Estimated by a model fitted to DFT

Formula & Functional & Remark & Result \\
\hline
Pm$\bar{3}$m LaPb$_{3}$ (100) with an Im$\bar{3}$m W (110) overlayer & ML-predicted r2SCAN+rVV10 & - & work per unit area to separate the interface into two free surfaces 2.53 J/m² \\
F-43m InP(111)A on Fm-3m Li2O(111) & ML-predicted r2SCAN+rVV10 & - & work per unit area to separate the interface into two free surfaces 0.4 J/m² \\
P$\bar{3}$m1 Ta$_{2}$C (0001) with an I4/mcm W$_{5}$Si$_{3}$ (101) overlayer & ML-predicted r2SCAN+rVV10 & - & work per unit area to separate the interface into two free surfaces 5.08 J/m² \\
Au (111) deposited on WSi-terminated W$_{5}$Si$_{3}$ (110) & ML-predicted r2SCAN+rVV10 & this method has passed no lab check, and failed one on pairs that react & reversible work per unit area to separate the interface into two free surfaces 3.4 J/m² \\
Cmc21 Si2N2O(100) on Pnma NdBO3(011) & ML-predicted r2SCAN+rVV10 & - & work per unit area to separate the interface into two free surfaces 1.9 J/m² \\
P$\bar{3}$m1 TiS$_{2}$ (0001) with a Pmmn TaNi$_{3}$ (100) overlayer & ML-predicted r2SCAN+rVV10 & this method failed a lab check: work of separation & work per unit area to separate the interface into two free surfaces 2.12 J/m² \\
Fm$\bar{3}$m Na$_{2}$Se (110) with a Pnma Sb$_{2}$S$_{3}$ (100) overlayer & ML-predicted r2SCAN+rVV10 & - & work per unit area to separate the interface into two free surfaces 0.31 J/m² \\
P6$_{3}$/mcm Hf$_{5}$Ge$_{3}$ (10$\bar{1}$0) with a Pnma SrRuO$_{3}$ (010) overlayer & ML-predicted r2SCAN+rVV10 & - & work per unit area to separate the interface into two free surfaces 4.7 J/m² \\
Fm$\bar{3}$m CdF$_{2}$ (110) with a Pn$\bar{3}$m Ag$_{2}$O (110) overlayer & ML-predicted r2SCAN+rVV10 & - & work per unit area to separate the interface into two free surfaces 1.07 J/m² \\
P$\bar{3}$m1 La$_{2}$O$_{3}$ (0001) with a Pm$\bar{3}$m FeCo (110) overlayer & ML-predicted r2SCAN+rVV10 & this method failed a lab check: work of separation & work per unit area to separate the interface into two free surfaces 1.27 J/m² \\
Pnma Ir3Si4(100) on Fm-3m BaO(100) & ML-predicted r2SCAN+rVV10 & this method failed a lab check: work of separation & work per unit area to separate the interface into two free surfaces 1.23 J/m² \\
Fe (110) deposited on Sn-terminated SrSnO$_{3}$ (010) & ML-predicted r2SCAN+rVV10 & this method failed a lab check: a work of adhesion's change between two substrates & reversible work per unit area to separate the interface into two free surfaces 2.54 J/m² \\
P2$_{1}$/m ZrTe$_{3}$ (001) with a P6$_{3}$/mmc Zr (10$\bar{1}$1) overlayer & ML-predicted r2SCAN+rVV10 & - & work per unit area to separate the interface into two free surfaces 2.18 J/m² \\
Fm-3m Co2FeGa(100) on C2/m Al2O3(100) & ML-predicted r2SCAN+rVV10 & this method failed a lab check: work of separation & work per unit area to separate the interface into two free surfaces 1.12 J/m² \\
P6/mmm YB$_{2}$ (10$\bar{1}$1) with an Im$\bar{3}$m Fe (110) overlayer & ML-predicted r2SCAN+rVV10 & - & work per unit area to separate the interface into two free surfaces 3.8 J/m² \\
Al$_{3}$Sc (111) deposited on LiTaO$_{3}$ (11$\bar{2}$0) & ML-predicted r2SCAN+rVV10 & this method failed a lab check: a work of adhesion's change between two substrates & reversible work per unit area to separate the interface into two free surfaces 1.54 J/m² \\